Surrogate-model predictions for known or invented materials (not simulated directly):

With ML-HSE06, we obtain for CrTiTaO<sub>6</sub> (No. 113) an ε<sub>∞</sub> of 5.3.

With ML-r2SCAN, we obtain for AgHg<sub>2</sub>InSe<sub>4</sub> (No. 121) an optical dielectric constant calculated with r2SCAN of 11.

With ML-r2SCAN, we obtain for TbYMgSnO<sub>6</sub> (No. 4) an optical dielectric constant calculated with r2SCAN of 3.9.

With ML-HSE06, on the structure from r2SCAN, we obtain for TiSnO<sub>4</sub> (No. 7) an ε<sub>∞</sub> (HSE06) of 4.8.